Learned estimates of DFT results for materials that may not exist (not simulated directly).

a-ZrO2 with a crystalline WYN2 overlayer | ML-r²SCAN (remark: a learned potential made the glass; this method failed a lab check) | eWF 3.6 eV
a-Al2O3 with a crystalline HfZr overlayer | ML-r²SCAN (remark: a learned potential made the glass; this method failed a lab check) | eWF 3.6 eV
Sn3Ba on amorphous ZrO2 | ML-r²SCAN (remark: a learned potential made the glass; this method failed a lab check) | eWF 3.6 eV
a-ZrO2 with a Ba3Ta overlayer | ML-r²SCAN (remark: a learned potential made the glass; this method failed a lab check) | eWF 3.5 eV
a-Al2O3 with a NbSi3 overlayer, interfacial oxygen 4.5 nm⁻² | ML-r²SCAN (remark: a learned potential made the glass; this method failed a lab check) | eWF 4.2 eV
a-ZrO2 with a Mo3Hf overlayer, interfacial oxygen 2 nm⁻² | ML-r²SCAN (remark: a learned potential made the glass; this method failed a lab check) | eWF 3.9 eV
a-ZrO2 with a PbSn overlayer, interfacial oxygen 7 nm⁻² | ML-r²SCAN (remark: a learned potential made the glass; this method failed a lab check) | eWF 4.7 eV
AuSn on amorphous SiO2 | ML-r²SCAN (remark: a learned potential made the glass; this method failed a lab check) | eWF 4.2 eV
a-Al2O3 with a largely disordered Mg3Hf overlayer | ML-r²SCAN (remark: a learned potential made the glass; this method failed a lab check) | eWF 3.4 eV
a-ZrO2 with an AuMo overlayer | ML-r²SCAN (remark: a learned potential made the glass; this method failed a lab check) | eWF 4.4 eV
a-ZrO2 with a Nb3Mo overlayer, interfacial oxygen 7 nm⁻² | ML-r²SCAN (remark: a learned potential made the glass; this method failed a lab check) | eWF 4.1 eV
a-HfO2 with a crystalline AlNb overlayer, interfacial oxygen 7 nm⁻² | ML-r²SCAN (remark: a learned potential made the glass; this method failed a lab check) | eWF 3.8 eV